Machine-learning estimates, not calculations

## HfZrO4 (Pc), N on O's site next to Re on Hf's site, an ordered alloy
estimated HSE results
binding energy Eb for (N_O-Re_Hf)′′′′ formed from N_O′ + Re_Hf′′′ (positive = bound): -0.34 eV

## alpha-alumina (No. 167), pair made of cadmium substituting for aluminum and hafnium substituting for aluminum
ML-predicted HSE results
binding energy Eb for (Cd_Al-Hf_Al)′′ formed from Cd_Al′ + Hf_Al′ (positive = bound): 0.04 eV

## c-indium oxide, pair made of aluminum substituting for indium and molybdenum substituting for indium
ML-HSE results
remark: shallow levels aren't counted
transition level ε(3+/2+) measured from the VBM: 1.69 eV

## alpha-quartz silica, pair made of lithium substituting for silicon and the silicon self-interstitial
surrogate HSE results
binding energy Eb for (Li_Si-Siᵢ)• formed from Li_Si′ + Siᵢ•• (positive = bound): 6.76 eV

## silicon-I, pair made of silver at a substitutional site and the carbon interstitial
ML-HSE results
binding energy Eb for p-type limit, EF = Ev (positive = bound): 1.21 eV

## o-hafnium oxide (No. 29), pair made of lithium substituting for hafnium and manganese substituting for hafnium
ML-HSE results
binding energy Eb for (Li_Hf-Mn_Hf)•• formed from Li_Hf• + Mn_Hf• (positive = bound): 0.66 eV

## silicon nitride (No. 176), magnesium interstitial migration, β-phase, q = 0
ML-estimated r²SCAN results
migration barrier: 0.34 eV

## zinc-blende indium phosphide, pair made of tin substituting for indium and the lithium interstitial
ML-HSE results
binding energy Eb for neutral pair from neutral constituents (positive = bound): -0.3 eV

## rutile germanium dioxide, pair made of antimony substituting for germanium and the nickel interstitial
ML-estimated HSE results
binding energy Eb for (Sb_Ge-Niᵢ)••• formed from Sb_Ge• + Niᵢ•• (positive = bound): -0.93 eV

## Si2N2O (Cmc21), Sn on Si's site next to Sr on Si's site
ML-HSE results
binding energy Eb for (Sn_Si-Sr_Si)′ formed from Sn_Si× + Sr_Si′ (positive = bound): 0.37 eV

## zinc telluride (No. 216), zinc-vacancy-assisted migration of zinc-site zirconium, zinc-blende, q = -2
ML-predicted r²SCAN results
migration barrier: 1.55 eV

## hexagonal lanthanum oxide, pair made of indium substituting for lanthanum and silicon substituting for lanthanum
ML-predicted HSE results
binding energy Eb for (In_La-Si_La)′ formed from In_La× + Si_La′ (positive = bound): 0.52 eV

## 4H-SiC (P63mc), Sc on C's site next to interstitial Si
ML-HSE results
remark: shallow levels aren't counted
transition level ε(0/1-) measured from the VBM: 2.71 eV

## C (Fd-3m), Cr migration by the interstitial mechanism, diamond-cubic, charge 0
ML-estimated HSE results
migration barrier: 2.79 eV

## monoclinic zirconia, pair made of aluminum substituting for zirconium and arsenic substituting for zirconium
surrogate HSE results
binding energy Eb for neutral pair from neutral constituents (positive = bound): 3.06 eV

## tungsten diselenide (No. 194), chromium interstitial migration, bulk 2H, q = +3
estimated r²SCAN results
migration barrier: 1.37 eV

## c-boron nitride, pair made of barium substituting for boron and lanthanum substituting for boron
ML-predicted HSE results
binding energy Eb for (Ba_B-La_B)× formed from Ba_B× + La_B× (positive = bound): 1.06 eV

## B4 zinc oxide, pair made of indium substituting for zinc and the potassium interstitial
ML-predicted HSE results
binding energy Eb for (In_Zn-Kᵢ)•• formed from In_Zn• + Kᵢ• (positive = bound): -0.48 eV

## wurtzite gallium nitride, pair made of boron substituting for gallium and chlorine substituting for nitrogen
surrogate HSE results
binding energy Eb for n-type limit, EF = Ec (positive = bound): 1.26 eV

## gallium arsenide (No. 216), manganese interstitial migration, zinc-blende, q = 0
ML-r²SCAN results
migration barrier: 0.42 eV

## bixbyite scandium oxide, pair made of aluminum substituting for scandium and tungsten substituting for scandium
ML-predicted HSE results
binding energy Eb for (Al_Sc-W_Sc)′′′ formed from Al_Sc′ + W_Sc′′ (positive = bound): 0.25 eV

## CuAu-I ordered InGaAs₂, pair made of tungsten substituting for gallium and the hydrogen interstitial, modeled as an ordered alloy
surrogate HSE results
binding energy Eb for neutral pair from neutral constituents (positive = bound): 0.16 eV

## ceria (CeO2) (Fm-3m), Ga on O's site next to interstitial Cu
ML-HSE results
remark: shallow levels aren't counted
transition level ε(2+/1+) measured down from the CBM: 1.34 eV

## ZnS (F-43m), N migration by the vacancy mechanism, zinc-blende, on S's site, paired with a vacancy of S, charge +1
estimated r²SCAN results
migration barrier: 2.02 eV